Machine-learning estimates, not calculations

When Nb on Zn's site next to Sn on In's site in InGaZnO4 in P2/m (an ordered alloy) is calculated with estimated HSE06, the binding energy of the complex ((Nb(Zn)–Sn(In))^{3+} from Nb(Zn)^{2+} + Sn(In)^{+}, positive = bound) is -0.58 eV.